Estimated by a model fitted to DFT

{"compound": "wurtzite GaN", "system": "C_N-Fe_i pair", "method": "surrogate HSE06", "pair binding energy (C_N(-1) + Fe_i(+2) → C_N–Fe_i(+1)) [eV]": 1.94}
{"compound": "bixbyite In2O3", "system": "nearest-neighbour configuration of one C atom in place of a host O atom and one Mn atom in an interstitial position", "method": "ML-estimated HSE06", "pair binding energy at total charge 0 [eV]": 1.38}
{"compound": "4H-SiC", "system": "substitutional S on the Si site and Zn occupying one Si site on neighbouring sites", "method": "surrogate HSE06", "Fermi-level-dependent binding energy at mid-gap [eV]": 2.06}
{"compound": "wurtzite AlN", "space_group": "P63mc", "system": "complex of a single Sb atom replacing Al and Li at an interstitial site at nearest-neighbour separation", "method": "estimated HSE06", "remark": "shallow levels aren't counted", "ε(-1/-2) referenced to the valence band edge [eV]": 5.57}
{"compound": "zinc-blende ZnSe", "space_group": "F-43m", "system": "complex of Ga replacing a Zn atom and Na at a Zn site", "method": "estimated HSE06", "fixed-charge binding energy (q = 0) [eV]": 0.47}
{"compound": "m-ZrO2", "system": "Na in an interstitial position adjacent to vanadium in an interstitial position", "method": "ML-predicted HSE06", "remark": "shallow levels aren't counted", "transition level above valence band (+1/0) [eV]": 4.48}
{"compound": "monoclinic HfO2", "system": "complex of a magnesium atom occupying a hafnium site and an extra, interstitial nickel atom", "method": "ML-estimated HSE06", "binding energy when E_F lies at mid-gap [eV]": 1.34}
{"compound": "α-quartz SiO2", "system": "N atom at an interstitial site beside a F interstitial", "method": "surrogate HSE06", "binding energy of the complex formed via F_i(-1) + N_i(0) → F_i–N_i(-1) [eV]": 0.54}
{"compound": "InGaZnO4", "space_group": "P2/m", "system": "P on Ga's site next to Y on Ga's site, an ordered alloy", "method": "surrogate HSE06", "binding energy of the complex formed via P_Ga(+2) + Y_Ga(0) → P_Ga–Y_Ga(+2) [eV]": 0.26}
{"compound": "zinc-blende SiGe", "space_group": "F-43m", "system": "Pd on Ge's site next to interstitial O, an ordered alloy", "method": "ML-HSE06", "remark": "shallow levels aren't counted", "-1/-2 level, VBM-referenced [eV]": 1.07}
{"compound": "tetragonal SrTiO3", "space_group": "I4/mcm", "system": "C at a Sr site next to a vacancy on the Sr site", "method": "ML-estimated HSE06", "binding energy of the pair in charge state -4 [eV]": 0.01}
{"compound": "rutile SnO2", "space_group": "P42/mnm", "system": "Y_Sn substitution beside Al replacing a Sn atom", "method": "ML-predicted HSE06", "complex binding energy, Al_Sn(-1) + Y_Sn(-1) → Al_Sn–Y_Sn(-2) [eV]": -0.27}
{"compound": "bulk 2H-WSe2", "system": "Nb on W's site next to Ti on W's site", "method": "ML-estimated HSE06", "binding energy (positive if they attract) (Nb_W(-1) + Ti_W(0) → Nb_W–Ti_W(-1)) [eV]": -0.07}
{"compound": "Cu2O", "space_group": "Pn-3m", "system": "migration of interstitial Al, cuprite, charge +3", "method": "ML-estimated r2SCAN", "migration barrier [eV]": 0.73}
{"compound": "cubic Y2O3", "space_group": "Ia-3", "system": "nearest-neighbor pair of a La atom occupying an Y site and In on the Y site", "method": "ML-predicted HSE06", "remark": "shallow levels aren't counted", "+1/0 level relative to the VBM [eV]": 0.44}
{"compound": "HfSiO4", "space_group": "I41/amd", "system": "Mo migration by the interstitial mechanism, zircon-type, charge +3", "method": "surrogate HSE06", "diffusion barrier [eV]": 0.93}
{"compound": "h-BN", "system": "extra, interstitial nickel atom beside a boron atom at an interstitial site", "method": "estimated HSE06", "binding energy, neutral complex from neutral partners [eV]": 2.2}
{"compound": "hexagonal La2O3", "space_group": "P-3m1", "system": "first-neighbour pair formed by the La monovacancy and Na substituting for La", "method": "ML-predicted HSE06", "binding energy (positive if they attract) (Na_La(-2) + v_La(-1) → Na_La–v_La(-3)) [eV]": 0.23}
{"compound": "cubic diamond (C)", "system": "Al on C's site next to Ti on C's site", "method": "ML-estimated HSE06", "remark": "shallow levels aren't counted", "+1/0 charge-state transition energy above the VBM [eV]": 1.48}
{"compound": "GaSb", "space_group": "F-43m", "system": "migration of interstitial B, zinc-blende, charge 0", "method": "estimated r2SCAN", "migration barrier [eV]": 0.66}
{"compound": "c-Si", "system": "nearest-neighbour pair of an interstitial Mn atom and the Fe_i defect", "method": "surrogate HSE06", "binding energy (positive if they attract) (between neutral defects) [eV]": 0.57}
{"compound": "zircon-type ZrSiO4", "system": "Ca_Zr-Cr_i complex", "method": "ML-estimated HSE06", "remark": "shallow levels aren't counted", "thermodynamic +2/+1 level above the valence band [eV]": 0.19}
{"compound": "bulk 2H-MoS2", "system": "Te substituting for S and C on the S sublattice side by side", "method": "surrogate HSE06", "charge-neutral pair binding energy [eV]": 0.37}
{"compound": "Ge", "space_group": "Fd-3m", "system": "Sb migration by the interstitial mechanism, diamond-cubic, charge +3", "method": "surrogate r2SCAN", "migration barrier [eV]": 1.37}